{"compound": "Zr2In5SnBi3", "space_group": "P2/c", "method": "ML-r²SCAN+rVV10", "enthalpy of formation [eV atom⁻¹]": -0.20}